Estimated by a model fitted to DFT

When Pt(001) on SiC(110) (zinc blende structure) is calculated with ML-estimated r2SCAN+rVV10 (remark: this method failed its lab check), the reversible work per unit area to separate the interface into two free surfaces is 3.95 J/m^2.
We ran ML-estimated r2SCAN+rVV10 on rhombohedral Bi(0001)/orthorhombic Rb2Se3(110) (remark: this method failed a lab check: work of separation) and found that its work per unit area to separate the interface into two free surfaces is 0.25 J/m^2.
We ran ML-estimated r2SCAN+rVV10 on trigonal SrMg2Sb2(10-11)/trigonal BaMg2Bi2(10-11) and found that its work per unit area to separate the interface into two free surfaces is 1 J/m^2.
When hexagonal Sc5Ge3(0001)/cubic CoGa(110) is calculated with ML-estimated r2SCAN+rVV10, the work per unit area to separate the interface into two free surfaces is 2.52 J/m^2.
We ran ML-estimated r2SCAN+rVV10 on hexagonal NbSe2(0001)/hexagonal Sc5Ge3(0001) and found that its work per unit area to separate the interface into two free surfaces is 2.23 J/m^2.
When cubic SrS(100)/hexagonal NaO(10-10) is calculated with ML-estimated r2SCAN+rVV10, the work per unit area to separate the interface into two free surfaces is 0.92 J/m^2.
When TiAl(101) on Ta-terminated TaN(0001) (tungsten carbide structure) is calculated with ML-estimated r2SCAN+rVV10 (remark: this method has passed no lab check, and failed one on pairs that react), the reversible work per unit area to separate the interface into two free surfaces is 4.72 J/m^2.
We ran ML-estimated r2SCAN+rVV10 on orthorhombic CsPbBr3(010)/rhombohedral KHoS2(10-14) and found that its work per unit area to separate the interface into two free surfaces is 0.65 J/m^2.
When hexagonal Sc5Si3(10-10)/rhombohedral Pd20Te7(01-12) is calculated with ML-estimated r2SCAN+rVV10, the work per unit area to separate the interface into two free surfaces is 3.45 J/m^2.
When P-3m1 ZrTe2(0001) on I4/mcm Zr2Ni(211) is calculated with ML-estimated r2SCAN+rVV10, the work per unit area to separate the interface into two free surfaces is 1.94 J/m^2.
We ran ML-estimated r2SCAN+rVV10 on P63/mmc MoSe2(0001) on I41/amd ScPO4(100) and found that its work per unit area to separate the interface into two free surfaces is 0.37 J/m^2.
When L21 Co2FeAl(111)/trigonal PtS2(0001) is calculated with ML-estimated r2SCAN+rVV10 (remark: this method failed a lab check: work of separation), the work per unit area to separate the interface into two free surfaces is 2.24 J/m^2.
We ran ML-estimated r2SCAN+rVV10 on TiSi2(021) (Cmcm)/cubic SrPd2(110) and found that its work per unit area to separate the interface into two free surfaces is 3.16 J/m^2.
We ran ML-estimated r2SCAN+rVV10 on Fd-3m Ti2C(100) on Pm-3m TmMg(100) and found that its work per unit area to separate the interface into two free surfaces is 2.43 J/m^2.
We ran ML-estimated r2SCAN+rVV10 on hexagonal Y5Ge3(0001)/β-PbF2(111) (remark: this method failed a lab check: work of separation) and found that its work per unit area to separate the interface into two free surfaces is 2.17 J/m^2.
When tetragonal SnO(001)/rhombohedral KLaO2(10-14) is calculated with ML-estimated r2SCAN+rVV10, the work per unit area to separate the interface into two free surfaces is 0.41 J/m^2.
When cubic BAs(100)/1:2 ordered perovskite Ba3MgNb2O9(11-20) is calculated with ML-estimated r2SCAN+rVV10, the work per unit area to separate the interface into two free surfaces is 1.71 J/m^2.
When Fd-3m YPt2(111) on P63/mmc AlTi4N3(0001) is calculated with ML-estimated r2SCAN+rVV10, the work per unit area to separate the interface into two free surfaces is 4.78 J/m^2.
When L21 Co2FeAl(110)/tetragonal Nb5Se4(100) is calculated with ML-estimated r2SCAN+rVV10, the work per unit area to separate the interface into two free surfaces is 1.38 J/m^2.
We ran ML-estimated r2SCAN+rVV10 on cubic LuPd(100)/D022 NbGa3(112) and found that its work per unit area to separate the interface into two free surfaces is 3 J/m^2.
When B2 ErMg(111)/monoclinic SrAl4O7(100) is calculated with ML-estimated r2SCAN+rVV10 (remark: this method failed a lab check: work of separation), the work per unit area to separate the interface into two free surfaces is 1.77 J/m^2.
We ran ML-estimated r2SCAN+rVV10 on cubic BaZrO3(100)/tetragonal SnO2(110) and found that its work per unit area to separate the interface into two free surfaces is 1.55 J/m^2.
We ran ML-estimated r2SCAN+rVV10 on orthorhombic ScGe(001)/bcc Ta(110) and found that its work per unit area to separate the interface into two free surfaces is 3.07 J/m^2.
We ran ML-estimated r2SCAN+rVV10 on bcc Mo(110)/tetragonal V3B2(100) and found that its work per unit area to separate the interface into two free surfaces is 5.71 J/m^2.
We ran ML-estimated r2SCAN+rVV10 on AuCu3-type TmIn3(100)/tetragonal TaTe4(110) and found that its work per unit area to separate the interface into two free surfaces is 1.16 J/m^2.
When WC-type MoP(10-10)/CsCl-type NdCd(111) is calculated with ML-estimated r2SCAN+rVV10, the work per unit area to separate the interface into two free surfaces is 2.52 J/m^2.
We ran ML-estimated r2SCAN+rVV10 on P4/mmm CuAu(001) on I4/mmm MoSi2(101) and found that its work per unit area to separate the interface into two free surfaces is 3.61 J/m^2.
When orthorhombic BiVO4(010)/orthorhombic perovskite NaMgF3(001) is calculated with ML-estimated r2SCAN+rVV10, the work per unit area to separate the interface into two free surfaces is 0.74 J/m^2.
When L12 Ni3Si(111)/hexagonal Ta4AlC3(0001) is calculated with ML-estimated r2SCAN+rVV10, the work per unit area to separate the interface into two free surfaces is 5 J/m^2.
When cubic YPt3(100)/tetragonal Fe2B(101) is calculated with ML-estimated r2SCAN+rVV10, the work per unit area to separate the interface into two free surfaces is 4.04 J/m^2.
We ran ML-estimated r2SCAN+rVV10 on bcc Li(100)/cubic YPo(100) and found that its work per unit area to separate the interface into two free surfaces is 0.57 J/m^2.
When trigonal Ti6O(0001)/hexagonal ScB2(10-11) is calculated with ML-estimated r2SCAN+rVV10, the work per unit area to separate the interface into two free surfaces is 3.71 J/m^2.